# Approximate values from a learned model for possibly hypothetical materials (not first-principles results)

When RbNaP3 in P-4m2 is calculated with ML-r²SCAN+rVV10, the hole effective mass is 1.24 m_e. When CaBa2PN in Cmcm, No. 63 is calculated with ML-DFT-r2SCAN, the hole effective mass is 0.56 m_e. When C19H13IO2 in P2_1, No. 4 is calculated with ML-r²SCAN+rVV10, the hole effective mass is 7.7 m_e. We ran ML-r²SCAN+rVV10 on LiCe2CuAs2S8 in P1, No. 1 and found that its hole effective mass is 16.7 m_e.